Zn3BeSe4 (P-43m) by ML-DFT-r2SCAN → κ_L (avg., isotopically pure, 300 K, r2SCAN-BTE) 16.2 W m⁻¹ K⁻¹
(010)-oriented ThGe₂ surface (Cmcm) by ML-r²SCAN+rVV10 → E_surf 1.34 J/m²
GeRh₂Ag (P4/mmm) by ML-DFT-r2SCAN → estimated electronic band gap 0.00 eV
amorphous SiO2/HfO2 with an oxide layer of 75% Dy and 25% Mo by ML-DFT-r2SCAN (remark: a learned potential made the glass; this method failed a lab check; the HfO2 is largely crystalline) → shift in threshold voltage -0.290 V
C₃H₇N₃O₃S (P2₁/c) by ML-DFT-HSE06 → estimated electronic band gap 5.74 eV
Nb₄Ni₂Pt₃ (Cmmm) by ML-DFT-r2SCAN → estimated electronic band gap 0.00 eV
Sc3TiPt8 (R3m) by ML-DFT-r2SCAN → plasma energy ħω_p 3.19 eV
CaY2GaO5Cl (P4/nmm) by ML-DFT-HSE06 → estimated electronic band gap 4.65 eV
LiZnP(110)/BaO(100) by ML-r²SCAN+rVV10 with HSE06 band edges → valence-band edge of LiZnP above that of BaO 1.87 eV
(001)-oriented C₂H₂CuN₃ surface (P1̄) by an ML model of the study of adsorption in HSE06 (starting from r²SCAN+rVV10's structures) → S adsorption energy (HSE06) 0.83 eV
(110)-oriented CuMgOF₂ surface (Cc) by ML-DFT-r2SCAN → ionization energy 5.76 eV
In₀.₅Al₀.₀₆₂₅Ga₀.₄₃₇₅As/Mg₀.₆₈₇₅Cd₀.₃₁₂₅S heterojunction (substrate: In₀.₂₅Al₀.₇₅As(001)) by ML-HSE06 + SOC (remark: this method failed a lab check) → valence-band edge of In₀.₅Al₀.₀₆₂₅Ga₀.₄₃₇₅As above that of Cd₀.₃₁₂₅Mg₀.₆₈₇₅S 2.07 eV